# ML estimates for possibly hypothetical materials

crystal, symmetry, theory, reflectance at 550 nm [%]
EuZnSi, P63/mmc, ML-r2SCAN, 45.5